Estimates for ideal, clean interfaces

ML-predicted r²SCAN+rVV10 run on film of Li2Se(111) on Mg3NF3(100) finished: work of separation = 0.54 J/m²
ML-predicted r²SCAN+rVV10 run on film of MnPt(101) on InN(11-20) (remark: this method failed a lab check: work of separation) finished: work of separation = 2.04 J/m²
ML-predicted r²SCAN+rVV10 run on Ca(001) on RhSi(001) (FeSi structure) (remark: this method has passed no lab check, and failed one on pairs that react) finished: work of separation = 2.44 J/m²
ML-predicted r²SCAN+rVV10 run on film of ScSe(100) on Sr2Ta2O7(010) (remark: this method failed a lab check: work of separation) finished: work of separation = 1.23 J/m²
ML-predicted r²SCAN+rVV10 run on P4/mmm SrNb4O6(001) on Im-3m Li(110) finished: work of separation = 1.51 J/m²
ML-predicted r²SCAN+rVV10 run on film of CaAgP(10-10) on Cu2ZnSiS4(010) finished: work of separation = 0.92 J/m²
ML-predicted r²SCAN+rVV10 run on film of BiGaO3(001) on B6O(01-12) finished: work of separation = 2.44 J/m²
ML-predicted r²SCAN+rVV10 run on film of LaRh(010) on NaInSe2(10-14) (remark: this method failed a lab check: work of separation) finished: work of separation = 1.32 J/m²
ML-predicted r²SCAN+rVV10 run on Ti(0001) on an YVO4(110) substrate (remark: this method failed a lab check: a work of adhesion's change between two substrates) finished: work of separation = 2.44 J/m²
ML-predicted r²SCAN+rVV10 run on P63/mmc Cd(0001) on Fd-3m Bi2Ru2O7(110) finished: work of separation = 1.14 J/m²
ML-predicted r²SCAN+rVV10 run on P63/mcm Y5Si3(0001) on R-3m B(10-11) (remark: this method failed a lab check: work of separation) finished: work of separation = 3.26 J/m²
ML-predicted r²SCAN+rVV10 run on film of ScPd3(110) on SrCu2O2(100) (remark: this method failed a lab check: work of separation) finished: work of separation = 2.03 J/m²
ML-predicted r²SCAN+rVV10 run on film of RuO2(110) on InGaSb2(001) [zincblende (100)] (remark: this method failed a lab check: work of separation) finished: work of separation = 1.6 J/m²
ML-predicted r²SCAN+rVV10 run on film of Ni3Sn4(20-1) on Sn(110) finished: work of separation = 1.99 J/m²
ML-predicted r²SCAN+rVV10 run on film of ScPt(111) on LaGa2(10-11) finished: work of separation = 2.44 J/m²
ML-predicted r²SCAN+rVV10 run on film of MgB2(10-11) on cubic GeTe(100) (remark: this method failed a lab check: work of separation) finished: work of separation = 1.29 J/m²